Learned estimates of DFT results for materials that may not exist (not calculations):

Sr2Nb2O7(010) (Cmc21)/Na2HgO2(001) (I4/mmm) junction by ML-r2SCAN+rVV10 with HSE06 band edges → valence offset (film less substrate) -1.9 eV
Cmcm DyCl3(001) on C2/c Y2SiO5(10-1) by ML-r2SCAN+rVV10 with HSE06 band edges (remark: 4f levels left out) → valence offset (film less substrate) 0.2 eV
AlAs(110) (F-43m)/HfO2(010) (Pbca) junction by ML-r2SCAN+rVV10 with HSE06 band edges → valence offset (film less substrate) 3.8 eV
AlSb(100) (F-43m)/RbCl(100) (Fm-3m) junction by ML-r2SCAN+rVV10 with HSE06 band edges → valence offset (film less substrate) 4.1 eV
Ag2BaSnSe4(001) (I222)/CdP2(010) (Pna21) junction by ML-r2SCAN+rVV10 with HSE06 band edges → valence offset (film less substrate) 0.5 eV
CaTe(100) (Fm-3m)/ScTaO4(110) (P2/c) junction by ML-r2SCAN+rVV10 with HSE06 band edges → valence offset (film less substrate) 3.9 eV
Rb2PbCl6(111) (Fm-3m)/PbSe(100) (Fm-3m) junction by ML-r2SCAN+rVV10 with HSE06 band edges → valence offset (film less substrate) -2.4 eV
Zn2V2O7(021) (C2/m)/Bi2Te2S(0001) (R-3m) junction by ML-r2SCAN+rVV10 with HSE06 band edges → valence offset (film less substrate) -3.0 eV
GeSe(100) (Pnma)/Cs2TeCl6(111) (Fm-3m) junction by ML-r2SCAN+rVV10 with HSE06 band edges → valence offset (film less substrate) 1.8 eV
Pnma Li3PO4(101) on F-43m GaAs(110) by ML-r2SCAN+rVV10 with HSE06 band edges → valence offset (film less substrate) -3.5 eV
BaMg2As2(10-11) (P-3m1)/InP(100) (F-43m) junction, lattice match 2 by ML-r2SCAN+rVV10 with HSE06 band edges → valence offset (film less substrate) 0.1 eV
AlP(110) (F-43m)/La2GeI2(0001) (R-3m) junction by ML-r2SCAN+rVV10 with HSE06 band edges → valence offset (film less substrate) -0.9 eV